Learned estimates of DFT results (not simulated directly)

ML-r²SCAN+rVV10 on a learned potential's paths run on MgCd3Te4 (space group P-43m), Cd migration by the vacancy mechanism, charge: 2, path: the easiest finished: migration energy = 0.89 eV
ML-HSE06 on a learned potential's paths run on La2Si2ON4 (space group P21), migration of the N vacancy, ion charge: 2, path: the easiest finished: migration energy = 1.46 eV
ML-r²SCAN+rVV10 on a learned potential's paths run on RuMnLa3S7 (space group P21), migration of the Ru vacancy, path: the easiest finished: migration energy = 1.65 eV
ML-r²SCAN on a learned potential's paths run on RhMgCa (space group Pnma), interstitial Rh diffusion, path: the easiest finished: migration energy = 0.61 eV
ML-r²SCAN on a learned potential's paths run on PtSiO4 (space group Cmcm), Pt migration by the interstitial mechanism, charge: 2, path: the easiest finished: migration energy = 1.31 eV
ML-HSE06 on a learned potential's paths run on Lu2W3O12 (space group Pba2), O migration by the interstitial mechanism, charge: 1, path: the easiest finished: migration energy = 0.90 eV
ML-r²SCAN+U on a learned potential's paths run on V2FeO6 (space group P-43m), interstitial Fe diffusion, ion charge: 2, path: the easiest finished: migration energy = 1.23 eV
ML-HSE06 on a learned potential's paths run on SrGe2O5 (space group C2/c), migration of the Sr vacancy, ion charge: 2, path: the easiest finished: migration energy = 3.30 eV
ML-r²SCAN on a learned potential's paths run on Os7Si8 (space group R3), migration of the Os vacancy, path: the easiest finished: migration energy = 3.17 eV
ML-HSE06 on a learned potential's paths run on Mg5SiAs2 (space group R-3m), migration of the Mg vacancy, ion charge: 3, path: the easiest finished: migration energy = 0.50 eV
ML-HSE06 on a learned potential's paths run on WPb2Zr2O8 (space group P42/mmc), interstitial Pb diffusion, ion charge: 2, path: the easiest finished: migration energy = 0.57 eV
ML-HSE06 on a learned potential's paths run on FeGaCsO3 (space group P1), interstitial Cs diffusion, ion charge: 1, path: the easiest finished: migration energy = 0.38 eV